Output of a DFT surrogate for known or invented materials

[ML-HSE06 on a learned potential's paths] orthorhombic potassium triselenide [Cmc21, No. 36], K diffusion via vacancies, ion charge: 1, path: the easiest: migration energy barrier = 0.36 eV
[ML-r2SCAN on a learned potential's paths] orthorhombic Ti2ErSi3 [C2221, No. 20], Si diffusing interstitially, path: the easiest: migration energy barrier = 0.49 eV
[ML-HSE06 on a learned potential's paths] triclinic Bi2CuCoO6 [P-1, No. 2], Co diffusing interstitially, ion charge: 1, path: the easiest: migration energy barrier = 1.02 eV
[ML-r2SCAN on a learned potential's paths] cubic ZrNbFe4 [F-43m, No. 216], Nb diffusion via vacancies, path: the easiest: migration energy barrier = 1.72 eV